{"compound": "Mo", "space_group": "Pm-3n", "system": "dilute Nb solute", "method": "ML-r2SCAN", "solution energy E_sol (elemental solute reference) [eV]": -0.07}
{"compound": "Hf", "space_group": "P63/mmc", "system": "dilute Cu dopant", "method": "ML-r2SCAN", "solution energy E_sol (elemental solute reference) [eV]": 0.66}